Y5Ge14BO7 in P-3, neutral vacancy on the oxygen sublattice, O-rich by ML-r²SCAN => change in net magnetic moment 0.01 Bohr magnetons
Li2NNbO6 in R3, neutral vacancy on the oxygen sublattice, O-rich by ML-r²SCAN => change in net magnetic moment 0.01 Bohr magnetons
Ti2TaNb5 in I4/mmm, neutral Ti vacancy, Ti-rich by ML-r²SCAN => change in net magnetic moment 0.01 Bohr magnetons
Y2PdSi3 in P6/mmm, neutral vacancy on the silicon sublattice, Si-rich by ML-r²SCAN => change in net magnetic moment 0.00 Bohr magnetons
NiMg2WO6 in P2_1/c, neutral vacancy on the tungsten sublattice, W-rich by ML-r²SCAN => change in net magnetic moment 0.24 Bohr magnetons
ZrTi7C8 in Fm-3m, neutral Zr vacancy, Zr-rich by ML-r²SCAN => change in net magnetic moment -0.02 Bohr magnetons
K4PbBr6 in R-3c, neutral vacancy on the bromine sublattice, Br-rich by ML-r²SCAN+rVV10 => change in net magnetic moment 1.00 Bohr magnetons
TaMo2C2 in P4/mbm, neutral vacancy on the carbon sublattice, C-rich by ML-r²SCAN => change in net magnetic moment 0.01 Bohr magnetons
K3Hg8In3 in Immm, neutral vacancy on the mercury sublattice, Hg-rich by ML-r²SCAN => change in net magnetic moment 0.00 Bohr magnetons
Na5Ca7Co7Ge9 in Pmmm, neutral vacancy on the calcium sublattice, Ca-rich by ML-r²SCAN+rVV10 => change in net magnetic moment 0.04 Bohr magnetons
LuSb3S6 in P2_1/m, neutral vacancy on the sulfur sublattice, S-rich by ML-r²SCAN+rVV10 => change in net magnetic moment 0.01 Bohr magnetons
Hf2RuRhMg in P4/mmm, neutral vacancy on the ruthenium sublattice, Ru-rich by ML-r²SCAN => change in net magnetic moment 0.00 Bohr magnetons
KPbP3O9 in P-1, neutral vacancy on the phosphorus sublattice, P-rich by ML-r²SCAN => change in net magnetic moment 1.04 Bohr magnetons
SrCaCdAs2 in Cmc21, neutral Cd vacancy, Cd-rich by ML-r²SCAN+rVV10 => change in net magnetic moment 0.00 Bohr magnetons
HfZrTa2 in P3_121, neutral vacancy on the zirconium sublattice, Zr-rich by ML-r²SCAN => change in net magnetic moment 0.00 Bohr magnetons
PrNbRu2 in P4/mmm, neutral vacancy on the ruthenium sublattice, Ru-rich by ML-r²SCAN (remark: 4f moments left out) => change in net magnetic moment 0.00 Bohr magnetons
Au2In in Pnma, neutral vacancy on the gold sublattice, Au-rich by ML-r²SCAN => change in net magnetic moment 0.01 Bohr magnetons
Na2LiGaF6 in P21/c, neutral Ga vacancy, Ga-rich by ML-r²SCAN => change in net magnetic moment 1.32 Bohr magnetons
Ca3TeF3 in R-3, neutral vacancy on the calcium sublattice, Ca-rich by ML-r²SCAN => change in net magnetic moment 0.00 Bohr magnetons
sodium lanthanum sulfate (NaLa(SO4)2) in P-1, neutral vacancy on the oxygen sublattice, O-rich by ML-r²SCAN => change in net magnetic moment 0.00 Bohr magnetons
Hf16Zn7Ga5Pd10 in I-43m, neutral vacancy on the hafnium sublattice, Hf-rich by ML-r²SCAN => change in net magnetic moment 0.01 Bohr magnetons
AgMg2InSe4 in Cm, neutral vacancy on the magnesium sublattice, Mg-rich by ML-r²SCAN => change in net magnetic moment 0.01 Bohr magnetons
TiMn2Pt in P4/mmm, neutral vacancy on the titanium sublattice, Ti-rich by ML-r²SCAN => change in net magnetic moment 2.68 Bohr magnetons
SrPdCu2 in Cmcm, neutral vacancy on the palladium sublattice, Pd-rich by ML-r²SCAN => change in net magnetic moment -0.01 Bohr magnetons
YFeGa in Pnma, neutral Y vacancy, Y-rich by ML-r²SCAN => change in net magnetic moment 0.73 Bohr magnetons
SrMg2As2 in P-3m1, neutral vacancy on the magnesium sublattice, Mg-rich by ML-r²SCAN => change in net magnetic moment 0.80 Bohr magnetons
C13H12N2O5 in P-1, neutral vacancy on the carbon sublattice, C-rich by ML-r²SCAN => change in net magnetic moment -0.01 Bohr magnetons
Ba3Ir4Ge4 in I-43m, neutral vacancy on the germanium sublattice, Ge-rich by ML-r²SCAN => change in net magnetic moment 0.00 Bohr magnetons
SrIr4Si2 in P42/mnm, neutral Ir vacancy, Ir-rich by ML-r²SCAN => change in net magnetic moment 0.01 Bohr magnetons
V3Mn in Pm-3n, neutral vacancy on the manganese sublattice, Mn-rich by ML-r²SCAN => change in net magnetic moment 0.88 Bohr magnetons
GeCrTeO6 in P-31c, neutral vacancy on the germanium sublattice, Ge-rich by ML-r²SCAN+U => change in net magnetic moment -0.84 Bohr magnetons
Ba2MoO3F4 in Cc, neutral vacancy on the molybdenum sublattice, Mo-rich by ML-r²SCAN => change in net magnetic moment 0.01 Bohr magnetons